Estimated by a model fitted to DFT

{"compound": "monoclinic ZrO2", "system": "Ga_Zr-Zn_Zr complex", "method": "ML-estimated HSE06", "fixed-charge binding energy for Ga_Zr(-1) + Zn_Zr(0) → Ga_Zr–Zn_Zr(-1) [eV]": 0.94}
{"compound": "h-BN", "space_group": "P63/mmc", "system": "C on B's site next to Y on B's site", "method": "surrogate HSE06", "remark": "shallow levels aren't counted", "ε(+2/+1) referenced to the valence band edge [eV]": 0.09}
{"compound": "bulk 2H-WSe2", "system": "nearest-neighbor pair of a V_Se vacancy and Ba replacing a W atom", "method": "surrogate HSE06", "remark": "shallow levels aren't counted", "energy of the +1/0 transition above the valence band top [eV]": 0.16}
{"compound": "rutile GeO2", "space_group": "P42/mnm", "system": "nearest-neighbour pair of Sb occupying one Ge site and one Li atom in place of a host Ge atom", "method": "estimated HSE06", "binding energy with pair and constituents neutral [eV]": 3.61}
{"compound": "hexagonal La2O3", "space_group": "P-3m1", "system": "Sr on La's site next to interstitial Co", "method": "estimated HSE06", "neutral-state association energy [eV]": 3.92}
{"compound": "4H-SiC", "system": "nearest-neighbor pair of Ge on the C site and a B_C substitution", "method": "surrogate HSE06", "binding energy at E_F = the conduction band's bottom [eV]": 0.03}
{"compound": "Si2N2O", "space_group": "Cmc21", "system": "tellurium hopping via vacancies, orthorhombic, on N's site, paired with a vacancy of N, charge +2", "method": "surrogate HSE06", "migration enthalpy [eV]": 4.7}
{"compound": "α-SnO", "space_group": "P4/nmm", "system": "first-neighbour pair formed by La on the Sn sublattice and Zn substituting for Sn", "method": "estimated HSE06", "neutral complex dissociation energy [eV]": 0.72}
{"compound": "wurtzite AlN", "system": "vacancy left by a missing N atom immediately neighbouring Fe at a site normally held by Al", "method": "estimated HSE06", "remark": "shallow levels aren't counted", "ε(-1/-2) above the valence band maximum [eV]": 5.07}
{"compound": "germanium", "system": "C_Ge-Co_i pair", "method": "ML-predicted HSE06", "E_B (neutral) [eV]": -0.01}
{"compound": "crystalline InGaZnO4, with Ga and Zn ordered in rows", "system": "Ca on Ga's site next to Hf on Zn's site", "method": "estimated HSE06", "energy released by the reaction Ca_Ga(-1) + Hf_Zn(+2) → Ca_Ga–Hf_Zn(+1) [eV]": 0.79}
{"compound": "wurtzite GaN", "space_group": "P63mc", "system": "V_Ga vacancy paired with a vacant gallium site", "method": "ML-HSE06", "binding energy (positive if they attract) (v_Ga(-2) + v_Ga(-2) → v_Ga–v_Ga(-4)) [eV]": -0.75}
{"compound": "α-Al2O3", "system": "Si_O-H_i complex", "method": "ML-estimated HSE06", "E_B (neutral) [eV]": 4.04}
{"compound": "silicon", "system": "B_Si-Na_Si pair", "method": "ML-estimated HSE06", "remark": "shallow levels aren't counted", "+1/0 thermodynamic level below the CBM [eV]": 1}
{"compound": "rhombohedral perovskite LaAlO3", "system": "Sr on the La site next to W replacing an Al atom", "method": "ML-HSE06", "binding energy (positive if they attract) (Sr_La(-1) + W_Al(+2) → Sr_La–W_Al(+1)) [eV]": 0.37}
{"compound": "zinc-blende InP", "space_group": "F-43m", "system": "first-neighbour pair formed by Cu substituting for In and Ga on the P sublattice", "method": "ML-estimated HSE06", "remark": "shallow levels aren't counted", "transition level for +2/0 relative to the VBM [eV]": 0.65}